Surrogate-model predictions

With ML-estimated r2SCAN+rVV10, we obtain for PdGe(101) [Pnma] deposited on Y4C5(010) [Pbam] a work of separation of 2.37 J/m².

Calculations on I41/amd Mo2N(001) on Pnnm PtGe2(110) with ML-estimated r2SCAN+rVV10 yield a work of separation of 2.61 J/m².

With ML-estimated r2SCAN+rVV10, we obtain for Mo(110) on Si-ended W5Si3(110) (W5Si3 structure) (remark: this method has passed no lab check, and failed one on pairs that react) a work of separation of 3.96 J/m².

Calculations on P-6m2 LiPd(10-10) on P-3m1 Co2AlSi2(0001) with ML-estimated r2SCAN+rVV10 yield a work of separation of 3.35 J/m².

With ML-estimated r2SCAN+rVV10, we obtain for Ru(10-10) [P63/mmc] deposited on TiSb2(110) [I4/mcm] a work of separation of 3.59 J/m².

With ML-estimated r2SCAN+rVV10, we obtain for NbIr3(110) [Pm-3m] deposited on NbIr(101) [P4/mmm] a work of separation of 5.06 J/m².

Calculations on Al(110) [Fm-3m] deposited on Li3NbO4(110) [I-43m] with ML-estimated r2SCAN+rVV10 (remark: this method failed a lab check: work of separation) yield a work of separation of 0.97 J/m².

Calculations on a Pt3Sn(111) coating on WO3(−101) (monoclinic tungsten trioxide type) with ML-estimated r2SCAN+rVV10 (remark: this method failed a lab check: a work of adhesion's change between two substrates) yield a work of separation of 0.63 J/m².

With ML-estimated r2SCAN+rVV10, we obtain for Pt(100) [Fm-3m] deposited on TlBr(110) [Pm-3m] (remark: this method failed a lab check: work of separation) a work of separation of 1.26 J/m².

With ML-estimated r2SCAN+rVV10, we obtain for KZnF3(100) [Pm-3m] deposited on La2O2Se(01-11) [P-3m1] a work of separation of 1.16 J/m².

Calculations on PdAs2(110) [Pa-3] deposited on TiAlN2(001) [P4/mmm] [rock salt (100)] with ML-estimated r2SCAN+rVV10 yield a work of separation of 1.76 J/m².

With ML-estimated r2SCAN+rVV10, we obtain for Pnnm PtGe2(110) on I4/mmm TiAl3(001) a work of separation of 2.62 J/m².

With ML-estimated r2SCAN+rVV10, we obtain for ScGe(010) [Cmcm] deposited on SiO2(100) [P41212] (remark: this method failed a lab check: work of separation) a work of separation of 2.36 J/m².

Calculations on Cr3Si(110) [Pm-3n] deposited on BaSrTi2O6(100) [I4mm] [perovskite (110)] with ML-estimated r2SCAN+rVV10 (remark: this method failed a lab check: work of separation) yield a work of separation of 2.33 J/m².

With ML-estimated r2SCAN+rVV10, we obtain for TiW(110) [Fd-3m] [bcc (110)] deposited on Na(110) [Im-3m] a work of separation of 1.28 J/m².

With ML-estimated r2SCAN+rVV10, we obtain for CsPbBr3(010) [Pnma] deposited on PbTiO3(100) [P4mm] a work of separation of 0.91 J/m².

Calculations on Ti2O(10-10) [P-3m1] deposited on SnNb2O6(001) [C2/c] with ML-estimated r2SCAN+rVV10 (remark: this method failed a lab check: work of separation) yield a work of separation of 3.41 J/m².

With ML-estimated r2SCAN+rVV10, we obtain for C2/m Nb2Se(100) on P-4m2 AlInAs2(100) [zincblende (110)] (remark: this method failed a lab check: work of separation) a work of separation of 1.03 J/m².

With ML-estimated r2SCAN+rVV10, we obtain for Ir(110) [Fm-3m] deposited on BaCO3(001) [Pnma] (remark: this method failed a lab check: work of separation) a work of separation of 0.58 J/m².

With ML-estimated r2SCAN+rVV10, we obtain for SrSn(010) [Cmcm] deposited on K2PtS2(001) [Immm] (remark: this method failed a lab check: work of separation) a work of separation of 0.41 J/m².

With ML-estimated r2SCAN+rVV10, we obtain for Ba3SnO(100) [Pm-3m] deposited on ZrRu(110) [Pm-3m] a work of separation of 1.91 J/m².

With ML-estimated r2SCAN+rVV10, we obtain for a Ni(111) coating on Ti2N(110) (anti-rutile type) (remark: this method has passed no lab check, and failed one on pairs that react) a work of separation of 3.87 J/m².

Calculations on Pnma Sb2S3(100) on R3c BiAlO3(11-20) with ML-estimated r2SCAN+rVV10 yield a work of separation of 0.59 J/m².

With ML-estimated r2SCAN+rVV10, we obtain for P42/mnm MoO2(001) on I-42d SiO2(001) (remark: this method failed a lab check: work of separation) a work of separation of 3.45 J/m².